# Predictions of a model fitted to DFT for materials that may not exist (not first-principles results)

tetragonal Sr5Sb2OS(111) slab (P4/mmm), from the bulk band edges by ML-r²SCAN+rVV10 -> ionization energy 2.7 eV